Estimates, from a fitted model

For each compound: ML-estimated room-temperature thermal conductivity [W m⁻¹ K⁻¹]; ML-estimated hardness [GPa]; ML-estimated Debye temperature θ_D [kelvin]; ML-estimated melting temperature [kelvins]; ML-estimated compression modulus [gigapascals]
CrHgS3, 1.15 2.22 220 1210 56
EuCu1.4K0.6SnSe4 (Ama2), 0.80 1.86 190 1090 34.7
NaAg2P2, 18.4 2.42 240 994 56
Tb4Si3O12, 3.15 8.7 470 2159 142
monoclinic K6AlSb3 (P21/m, No. 11), 0.79 1.20 170 991 17.9
ZrCuS3, 1.64 2.79 270 1359 48.4
Cs3NdSb2, 0.59 1.00 110 1078 15.0
CaVO2, 7.5 9.3 640 2428 150
Bi14O24S0.9W0.1 (Cm), 0.90 2.85 220 1133 56
GePbS2, 0.84 1.04 190 976 40.8
Ba(KO)2, 2.00 1.47 270 1342 40.1
EuNi10Sb3, 10.3 4.93 290 1421 139
Eu1.3Y0.7Ti2O7, 2.09 11.4 540 2138 196
TaCuSO, 4.18 4.85 290 1592 151
Ba2Zn3Cr6GeSe16, 0.90 3.42 240 1343 51
Dy1.98Ni0.02O3, 7.4 8.6 390 2659 151
HfFeSe2S, 2.26 2.61 210 1516 43.6
Rb2Ag6Bi2Se7, 0.243 0.79 150 1001 35.9
CeFe2Sb2, 3.36 3.42 250 1502 71
Ag2YLuF8, 1.21 2.26 290 1122 83
Ni3H14S3Fe2O16, 2.21 2.72 460 740 52
CsSmSi2O6, 1.52 6.7 360 1649 58
Sr2BeAg4Sn2Se9, 0.416 1.73 180 1113 40.8
ZrS1.6Se0.4, 5.9 2.33 260 1579 38.2
LiS2, 2.91 2.31 380 698 34.6
orthorhombic Be2ZnSb2 (Ibam, No. 72), 6.3 3.90 310 1146 60
Zr0.86Y0.14O1.926, 2.25 15.3 550 2295 179
KLa(MoO4)2, 2.63 3.38 310 1442 65
NbNiSb, 7.7 5.6 300 1601 142
Cs3CoF6, 0.90 1.88 190 909 30.4
HfS5, 5.1 2.43 200 948 25.0
Sc0.48Lu1.52Ge2O7, 3.57 9.5 450 1926 158